# Output of a DFT surrogate for real and hypothetical materials (not simulated directly)

ML-r²SCAN gives a neutral O vacancy in In4 La1 O24 Sb4 Sr7 [P-42m, tetragonal] (O-rich conditions) a defect formation enthalpy ΔHf of 3.3 eV.

ML-r²SCAN gives Co1 Zn3 [Cmcm, orthorhombic] a shear modulus G of 51 GPa.

ML-HSE predicts that Cd9 Si2 Te14 Zn3 [Fmm2, orthorhombic] has an estimated band gap of 1.1 eV.

ML-r²SCAN+rVV10 with HSE06 band edges predicts that a film of ZrPtGe(001) on BaO2(110) (remark: this method failed a lab check) has a barrier height ΦBn of 0.9 eV.

ML-r²SCAN+U predicts that Mn1 O3 Zr1 [R-3c, rhombohedral] (remark: without LO-TO splitting) has an ω_max(Γ) of 733 1/cm.

ML-HSE predicts that a Ti-on-La antisite in As1 Bi3 La4 O19 Ti3 [P-3, trigonal] (remark: further charges may be stable) has a (+/0) charge transition level above the VBM of 2.8 eV.

ML-HSE predicts that Ag1 Cl6 Ta1 [R-3, rhombohedral] has an estimated band gap of 2.8 eV.

ML-r²SCAN with HSE06's shift gives amorphous 54.3SiO2–15.6La2O3–30.1ZrO2 (mol%) (remark: a learned potential made the glass; this method failed a lab check) an estimated optical band gap Eg from the Tauc plot of 5.8 eV.

ML-r²SCAN predicts that Ce1 Fe2 Pr1 Si4 [Cmcm, orthorhombic] has an unscreened plasma frequency of 1.7 eV.

ML-HSE06 + spin-orbit coupling gives the InxAl1−xP (x = 0.375)/GaAs interface, (110) orientation, at the in-plane lattice constant of Si0.25Ge0.65625Sn0.09375 (remark: this method failed a lab check) a VBO (first layer − the second layer) of -0.8 eV.

ML-r²SCAN gives Y2ZrPd3 [P-3m1] a formation energy from the elements of -0.8 eV atom⁻¹.

ML-r²SCAN+rVV10 on a learned potential's paths gives interstitial C (C_i) diffusion in C2 O6 Rb2 Sr1 [R-3m, rhombohedral] (ion charge: 2, path: the easiest) an E_mig of 0.6 eV.